Estimated by a model fitted to DFT

compound & functional & remark & result \\
\hline
Sr(111) on a MoO3(100) (molybdite type) substrate & ML-predicted r2SCAN+rVV10 & this method failed a lab check: a work of adhesion's change between two substrates & work of interfacial separation per unit area 4.33 J m-2 \\
Fm-3m Al(110) on Pnma Pt2Ge3(100) & ML-predicted r2SCAN+rVV10 & - & interface separation energy 2.83 J m-2 \\
P-4m2 AlInAs2(100) [zincblende (110)] on P-43m Cu3NbSe4(110) & ML-predicted r2SCAN+rVV10 & - & interface separation energy 0.83 J m-2 \\
TmIn3(111) (Pm-3m) on Hf(10-11) (P6_3/mmc) & ML-predicted r2SCAN+rVV10 & - & interface separation energy 2.84 J m-2 \\
Pd(111) (Fm-3m) on InTe(100) (Fm-3m) & ML-predicted r2SCAN+rVV10 & - & interface separation energy 2.14 J m-2 \\
RuAl(100) (Pm-3m) on Nb21S8(110) (I4/m) & ML-predicted r2SCAN+rVV10 & - & interface separation energy 5.56 J m-2 \\
Sr(001) on a NbSi2(11−21) (C40 type) substrate & ML-predicted r2SCAN+rVV10 & this method has passed no lab check, and failed one on pairs that react & work of interfacial separation per unit area 1.62 J m-2 \\
In(110) (I4/mmm) on SrMg2Bi2(10-11) (P-3m1) & ML-predicted r2SCAN+rVV10 & this method failed a lab check: work of separation & interface separation energy 0.61 J m-2 \\
NaMgF3(001) (Pnma) on Ga2AsP(112) (P-4m2) [zincblende (110)] & ML-predicted r2SCAN+rVV10 & - & interface separation energy 0.84 J m-2 \\
Gd2BiO2(001) (I4/mmm) on MgSiAs2(101) (I-42d) & ML-predicted r2SCAN+rVV10 & this method failed a lab check: work of separation & interface separation energy 1.74 J m-2 \\
Cmcm ScGe(010) on Pm-3n Nb3Ge(111) & ML-predicted r2SCAN+rVV10 & - & interface separation energy 2.78 J m-2 \\
La(100) (Fm-3m) on HfGe2(010) (Cmcm) & ML-predicted r2SCAN+rVV10 & - & interface separation energy 3.07 J m-2 \\
Sr(001) on V-ended VB2(0001) (aluminium diboride structure) & ML-predicted r2SCAN+rVV10 & this method has passed no lab check, and failed one on pairs that react & work of interfacial separation per unit area 1.61 J m-2 \\
TaN(100) (Fm-3m) on PbBr2(100) (Pnma) & ML-predicted r2SCAN+rVV10 & this method failed a lab check: work of separation & interface separation energy 0.98 J m-2 \\
RhTe(10-10) (P6_3/mmc) on TiSe(10-10) (P6_3/mmc) & ML-predicted r2SCAN+rVV10 & - & interface separation energy 0.46 J m-2 \\
Fe(110) (Im-3m) on Ag2BaSnS4(010) (I222) & ML-predicted r2SCAN+rVV10 & this method failed a lab check: work of separation & interface separation energy 1.92 J m-2 \\
Cu2CdSiTe4(110) (I-42m) on PbF2(110) (Fm-3m) & ML-predicted r2SCAN+rVV10 & - & interface separation energy 0.47 J m-2 \\
Ti3AlC(100) (Pm-3m) on PrHg(100) (Pm-3m) & ML-predicted r2SCAN+rVV10 & - & interface separation energy 2.43 J m-2 \\
ZnAl2O4(110) (Fd-3m) on BAs(110) (F-43m) & ML-predicted r2SCAN+rVV10 & - & interface separation energy 1.71 J m-2 \\
BaGeF6(10-10) (R-3m) on NdAlO3(11-20) (R-3c) & ML-predicted r2SCAN+rVV10 & - & interface separation energy 0.67 J m-2 \\
TiIr3(100) (Pm-3m) on Cu3TaS4(100) (P-43m) & ML-predicted r2SCAN+rVV10 & this method failed a lab check: work of separation & interface separation energy 2.09 J m-2 \\
Zn(0001) (P6_3/mmc) on MgGeN2(100) (Pna2_1) & ML-predicted r2SCAN+rVV10 & this method failed a lab check: work of separation & interface separation energy 1.52 J m-2 \\
C2/m NbTe2(20-1) on Fm-3m K2SiF6(111) & ML-predicted r2SCAN+rVV10 & this method failed a lab check: work of separation & interface separation energy 0.2 J m-2 \\
TaSb2(001) (C2/m) on Ni3Se2(01-12) (R32) & ML-predicted r2SCAN+rVV10 & - & interface separation energy 2.27 J m-2 \\